Compound & Space group & System & Method & Result \\
\hline
Bi$_2$Cs$_4$Mg & Pbca, orthorhombic & - & ML-r²SCAN+rVV10 & mean lattice thermal conductivity with one isotope of each element at 300 K by the Boltzmann equation in r2SCAN 0.296 W/(m K) \\
BCo$_2$PSe$_6$ & P-1, triclinic & at 300 K & ML-r2SCAN & isotopically pure lattice thermal conductivity 4.4 W/(m K) \\
AlIn$_3$K$_4$P$_4$ & Cc, monoclinic & - & ML-r²SCAN+rVV10 & mean lattice thermal conductivity with one isotope of each element at 300 K by the Boltzmann equation in r2SCAN 1.48 W/(m K) \\
AlInS$_4$Zn & P2$_1$/m, monoclinic & temperature: 300 & ML-r²SCAN+rVV10 & mean lattice thermal conductivity with one isotope of each element at 300 K by the Boltzmann equation in r2SCAN 4.8 W/(m K) \\
C$_{11}$H$_9$F$_2$NO$_3$ & P2$_1$, monoclinic & - & ML-r2SCAN & mean lattice thermal conductivity with one isotope of each element at 300 K by the Boltzmann equation in r2SCAN 1.26 W/(m K) \\
Ag$_{16}$Cu$_8$P$_8$S$_{31}$Se & P1, triclinic & temperature: 300 & ML-r2SCAN & mean lattice thermal conductivity with one isotope of each element at 300 K by the Boltzmann equation in r2SCAN 0.34 W/(m K) \\
BaMg$_7$O$_8$ & R-3m, rhombohedral & temperature: 300 & ML-r2SCAN & mean lattice thermal conductivity with one isotope of each element at 300 K by the Boltzmann equation in r2SCAN 4.9 W/(m K) \\
O$_4$Sb$_2$Sn & P4$_2$/mbc, tetragonal & temperature: 300 & ML-r2SCAN & mean lattice thermal conductivity with one isotope of each element at 300 K by the Boltzmann equation in r2SCAN 1.79 W/(m K) \\
CuF$_6$Hf & P-1, triclinic & at 300 K & ML-r²SCAN+U & isotopically pure lattice thermal conductivity 2.37 W/(m K) \\
ordered Ge$_{2.5}$Si$_{3.5}$As & I-4m2, tetragonal & at 300 K & ML-r2SCAN & isotopically pure lattice thermal conductivity 57 W/(m K) \\
K$_4$NbO$_{13}$Sc$_3$ & P6$_3$/m, hexagonal & at 300 K & ML-r2SCAN & isotopically pure lattice thermal conductivity 1.75 W/(m K) \\
Hg$_3$O$_{27}$Ru$_6$Si$_3$W & P-1, triclinic & at 300 K & ML-r2SCAN & isotopically pure lattice thermal conductivity 4.1 W/(m K) \\
Cs$_2$Mg$_3$S$_4$ & Ibam, orthorhombic & temperature: 300 & ML-r²SCAN+rVV10 & mean lattice thermal conductivity with one isotope of each element at 300 K by the Boltzmann equation in r2SCAN 1.78 W/(m K) \\
O$_3$RbSb & R-3, rhombohedral & at 300 K & ML-r2SCAN & isotopically pure lattice thermal conductivity 5.2 W/(m K) \\
Cd$_7$Mg$_8$S$_{14}$Te & C2/c, monoclinic & - & ML-r²SCAN+rVV10 & mean lattice thermal conductivity with one isotope of each element at 300 K by the Boltzmann equation in r2SCAN 2.70 W/(m K) \\
B$_2$Cu$_2$Na$_2$S$_5$ & I-4, tetragonal & temperature: 300 & ML-r2SCAN & mean lattice thermal conductivity with one isotope of each element at 300 K by the Boltzmann equation in r2SCAN 0.88 W/(m K) \\